Surrogate-model predictions

- baddeleyite-type HfO2, Na at a Hf site beside a Na_Hf substitution: surrogate HSE06 (remark: shallow levels aren't counted) transition level above valence band (+1/0) 0.42 eV
- bixbyite Y2O3, C_i interstitial next to interstitial oxygen: ML-predicted HSE06 (remark: shallow levels aren't counted) -2/-3 charge-state transition energy above the VBM 4.42 eV
- α-Al2O3, indium atom occupying an aluminum site next to substitutional lithium on the aluminum sublattice: ML-predicted HSE06 (remark: shallow levels aren't counted) transition level above valence band (+1/0) 0.75 eV
- 4H-SiC, O at an interstitial site with In on the Si sublattice as its nearest neighbour: ML-HSE06 (remark: shallow levels aren't counted) transition level above valence band (-1/-3) 2.82 eV
- wurtzite AlN, nearest-neighbour pair of the Mn interstitial and substitutional Sn on the Al site: surrogate HSE06 (remark: shallow levels aren't counted) -1/-2 ionization level above the VBM 5.6 eV
- monoclinic ZrO2, nearest-neighbor pair of iron replacing a zirconium atom and iron in place of one zirconium atom: surrogate HSE06 (remark: shallow levels aren't counted) 0/-1 level relative to the VBM 1.34 eV
- bixbyite In2O3, substitutional Al on the In site as a nearest neighbour of Te substituting for O: ML-predicted HSE06 (remark: shallow levels aren't counted) +4/+2 charge-state transition energy above the VBM 0.92 eV
- cubic BN, complex of Mg at a B site and interstitial Cl: ML-predicted HSE06 (remark: shallow levels aren't counted) position of the 0/-1 level above the VBM 4.51 eV
- HfZrO4 (Pc), substitutional Cu on the Zr sublattice next to Ti replacing a Hf atom, an ordered alloy: estimated HSE06 (remark: shallow levels aren't counted) ε(0/-1) above the valence band maximum 0.94 eV
- diamond cubic Si (Fd-3m), P_Si-Cr_i complex: ML-predicted HSE06 (remark: shallow levels aren't counted) transition level above valence band (+1/0) 1.11 eV
- zinc-blende GaAs (F-43m), single Li interstitial as a nearest neighbour of an extra Cr atom between lattice sites: ML-predicted HSE06 (remark: shallow levels aren't counted) transition level above valence band (+2/+1) 0.61 eV
- α-quartz SiO2 (P3221), Sc-on-Si substitution immediately neighbouring Al substituting for Si: estimated HSE06 (remark: shallow levels aren't counted) transition level above valence band (0/-1) 1.42 eV
- zircon-type ZrSiO4, Be on Zr's site next to Ca on Zr's site: estimated HSE06 (remark: shallow levels aren't counted) E(-2/-3) − E_VBM 2.03 eV
- SiGe, ordered as zinc blende (the real alloy is random), Na on the Si sublattice with F at an interstitial site as its nearest neighbour: ML-predicted HSE06 (remark: shallow levels aren't counted) (+1/0) level measured from the valence band maximum 0.07 eV
- zinc-blende ZnSe, nearest-neighbor pair of the Zn vacancy and Si in place of one Zn atom: estimated HSE06 (remark: shallow levels aren't counted) ε(+2/+1) above the valence band maximum 0.06 eV
- zinc-blende CdTe, Co at an interstitial site immediately neighbouring substitutional P on the Te site: estimated HSE06 (remark: shallow levels aren't counted) ε(+1/0) referenced to the valence band edge 0.55 eV